ML-DFT-r2SCAN predicts that Mn4AgTe12Au (Pbca) has a reflectance at 450 nm of 47.0 %.
ML-DFT-r2SCAN gives Y₂SCu₄Si₄ (Immm, #71) a reflectance at 450 nm of 46.8 %.
ML-DFT-r2SCAN gives Bi₃Zr₈B₉O₄ (Cmmm, #65) a reflectance at 450 nm of 46.1 %.
ML-DFT-r2SCAN predicts that Co₂Mg₃LaSr₂ (C2, #5) has a reflectance at 450 nm of 54.8 %.
ML-DFT-r2SCAN predicts that IrMn₈ (I4/mmm, #139) has a reflectance at 450 nm of 50.8 %.
ML-DFT-r2SCAN gives Sc2Pt4PAl (Cmcm) a reflectance at 450 nm of 48.1 %.
ML-DFT-r2SCAN gives La2V3Fe (R-3m) a reflectance at 450 nm of 59.2 %.
ML-DFT-r2SCAN predicts that Ag₃Pd₄Y (I4/mmm, #139) has a reflectance at 450 nm of 52.7 %.